Properties predicted by machine learning for known or invented materials.

| Compound | Functional | Remark | ρ [g/cm^3] |
|---|---|---|---|
| melt-quenched amorphous Zr0.55W0.31Nb0.08Mo0.06 | ML-r²SCAN | a learned potential made the glass | 9.91 |
| amorphous Si75P18Sr7 oxide | ML-r²SCAN+rVV10 | a learned potential made the glass | 2.44 |
| glassy La0.46Sc0.38Si0.16O1.58 | ML-r²SCAN+rVV10 | a learned potential made the glass | 5.01 |
| glassy TeTiOx (Te:Ti = 63:37) | ML-r²SCAN+rVV10 | a learned potential made the glass | 5.00 |
| amorphous Mo50Ir50 | ML-r²SCAN | a learned potential made the glass | 13.23 |
| glassy Bi0.58Ti0.32Zn0.1O1.61 | ML-r²SCAN+rVV10 | a learned potential made the glass | 7.28 |
| amorphous Bi48Co33Ti19 oxide | ML-r²SCAN+rVV10 | a learned potential made the glass | 7.27 |
| glassy Si0.44In0.33Al0.23O1.72 | ML-r²SCAN+rVV10 | a learned potential made the glass | 3.96 |
| glassy Zn0.74W0.18In0.04Ga0.04O1.4 | ML-r²SCAN+rVV10 | a learned potential made the glass | 6.06 |
| melt-quenched amorphous Ta26.2Ba6.5O57.9N9.4 | ML-r²SCAN+rVV10 | a learned potential made the glass | 7.51 |
| amorphous Ga60P21B19 oxide | ML-r²SCAN+rVV10 | a learned potential made the glass | 3.77 |
| glassy Zr0.92Y0.08Ox | ML-r²SCAN+rVV10 | a learned potential made the glass | 5.50 |